Surrogate-model predictions

Ni3P (100) with a FeRh (100) overlayer
functional: ML-estimated r2SCAN+rVV10
ideal work of separation: 4.5 J m-2

Ga (111) with an Au (100) overlayer
functional: ML-estimated r2SCAN+rVV10
ideal work of separation: 2.3 J m-2

Pm-3m ScPt3(100) on Fm-3m Co(111)
functional: ML-estimated r2SCAN+rVV10
ideal work of separation: 3.9 J m-2

Co2AlSi2 (01-11) with a Hf5Al3N (10-10) overlayer
functional: ML-estimated r2SCAN+rVV10
ideal work of separation: 3.2 J m-2